{"compound": "CdMgSe2", "space_group": "P-4m2", "system": "Tl_Mg", "method": "an ML model of the study of a defect (r²SCAN+rVV10, against HSE06's band edges, with one trapped carrier's self-interaction removed)", "remark": "further charges may be stable", "defect's formation energy in mid-gap, under the growth that favours it [eV]": 0.33}
{"compound": "K(110) on MgTiO3(0001) (ilmenite structure)", "method": "ML-r²SCAN+rVV10", "remark": "this method failed a lab check", "work of separation [J/m²]": 0.90}
{"compound": "interface of In0.1875Ga0.8125As with Zn0.5Cd0.5S (substrate: GaAs(110))", "method": "ML-HSE06 + SOC", "remark": "this method failed a lab check", "electron barrier from the first layer into the second [eV]": -0.10}
{"compound": "In3CuSi8P12", "space_group": "P-1", "method": "ML-r²SCAN+rVV10", "mean linear thermal expansion at 300 K [ppm/K]": 6.1}
{"compound": "bilayer chromium", "method": "ML-r²SCAN+rVV10", "remark": "this method failed a lab check", "work of separation [J/m²]": 0.403}
{"compound": "AgCr3Te2", "space_group": "Pmm2", "method": "ML-DFT-r2SCAN", "plasma energy in r2SCAN [eV]": 2.23}
{"compound": "PdMoO4", "space_group": "P42/mmc", "method": "ML-DFT-r2SCAN", "energy of formation [eV/atom]": -1.40}
{"compound": "melt-quenched amorphous Al0.43Si0.41Y0.16O1.56N0.1", "method": "an ML model of a learned potential", "density [g/cm³]": 3.06}
{"compound": "Ni2GeSi", "space_group": "Pmn21", "method": "ML-DFT-r2SCAN", "phonon-limited resistivity at 300 K [μΩ cm]": 10.2}
{"compound": "In2ZnTeS3", "space_group": "P1", "system": "Ho_Zn", "method": "ML-r²SCAN+rVV10 with HSE06 band edges", "remark": "further charges may be stable; 4f levels left out", "transition level above valence band (+1/0) [eV]": 1.96}
{"compound": "ZrRb2Si2O7", "space_group": "P-1", "system": "at T = 300 K", "method": "ML-DFT-r2SCAN", "isotopically pure lattice thermal conductivity [W/(m K)]": 2.19}
{"compound": "BiCe3Rb4Se4S4", "space_group": "C2", "method": "ML-r²SCAN and r²SCAN+rVV10", "electronic permittivity": 5.04}
{"compound": "C6H20BAlO", "space_group": "P-1", "method": "ML-r²SCAN+rVV10", "hole mass [m_e]": 12.1}
{"compound": "interface of CaSnO3 with SrSnO3 (substrate: LaAl0.75Ga0.25O3(001))", "method": "an ML model of a dielectric-dependent hybrid + SOC", "remark": "this method failed a lab check", "electron barrier from the first layer into the second [eV]": -0.48}
{"compound": "Ga0.625Al0.375As/In0.5Ga0.5As on GaSb(110)", "method": "ML-HSE06 + SOC", "remark": "this method failed a lab check", "hole barrier from the first layer into the second [eV]": -0.03}
{"compound": "Sc6Ir5Pt", "space_group": "Cmmm", "method": "ML-DFT-r2SCAN", "bulk modulus [GPa]": 176}
{"compound": "Bi2TeS2", "space_group": "R-3m", "method": "ML-r²SCAN+rVV10", "hole mass [m_e]": 0.82}
{"compound": "P213 CoSi(110) on Fm-3m HfO2(110)", "method": "ML-r²SCAN+rVV10 with HSE06 band edges", "remark": "this method failed a lab check", "electron barrier [eV]": 1.57}
{"compound": "Cr2Se2O10Te", "space_group": "P21/c", "method": "ML-DFT-r2SCAN", "mean electron mass [m_e]": 6.7}
{"compound": "Cu(001) on YSi(111) (CrB structure)", "method": "ML-r²SCAN+rVV10", "remark": "this method failed a lab check", "work of separation [J/m²]": 2.58}
{"compound": "Al6Mg5O14", "space_group": "P-1", "method": "ML-DFT-r2SCAN", "electronic permittivity by r2SCAN": 2.96}
{"compound": "amorphous Y54Te46 oxide", "method": "ML-r²SCAN+rVV10", "remark": "a learned potential made the glass", "formation energy [eV/atom]": -2.55}
{"compound": "TmRh2Ni3Pt3", "space_group": "Imm2", "system": "(100) surface", "method": "ML-DFT-r2SCAN", "surface energy [J/m2]": 1.98}
{"compound": "C2/m CuNbO3(021) on Cmcm Ca3VN3(100)", "method": "ML-r²SCAN+rVV10 with HSE06 band edges", "valence offset (film less substrate) [eV]": -1.30}
{"compound": "AuK2H2Cl2", "space_group": "Fmmm", "method": "ML-r²SCAN+rVV10", "mean electron mass [m_e]": 0.79}
{"compound": "H9C10N5O4", "space_group": "Ccc2", "system": "V_H^{0}, H-rich chemical potentials", "method": "ML-DFT-r2SCAN", "defect formation energy [eV]": 1.79}
{"compound": "(100) RuMgB24C4 surface", "space_group": "Imm2", "method": "ML-DFT-r2SCAN", "ionization energy [eV]": 4.69}
{"compound": "K8Ge8O27", "space_group": "P-4m2", "method": "ML-DFT-r2SCAN", "bulk modulus [GPa]": 47.7}
{"compound": "melt-quenched amorphous Ta2O5-Sc2O3-ZrO2 (molar ratio 79.4:16.7:3.9)", "method": "ML-r²SCAN+rVV10", "remark": "a learned potential made the glass", "formation energy [eV/atom]": -3.16}
{"compound": "interface of Si0.96875Ge0.03125 with Si0.1875Ge0.8125 (substrate: GaAs(110))", "method": "ML-HSE06 + SOC", "remark": "this method failed a lab check", "hole barrier from the first layer into the second [eV]": -0.44}
{"compound": "interface of BiScO3 with Na0.5Ag0.5SbO3 (substrate: SrZrO3(001))", "method": "an ML model of a dielectric-dependent hybrid + SOC", "remark": "this method failed a lab check", "electron barrier from the first layer into the second [eV]": -2.09}
{"compound": "amorphous Co82Ge11Bi7 oxide", "method": "ML-DFT-r2SCAN", "remark": "a learned potential made the glass", "static dielectric constant": 13.7}